Surrogate-model predictions

| Formula | Functional | Work of separation [J/m²] |
|---|---|---|
| TaN (10-10) (P-6m2) grown on NiAs-type RhTe (10-11) | ML-r²SCAN+rVV10 | 1.4 |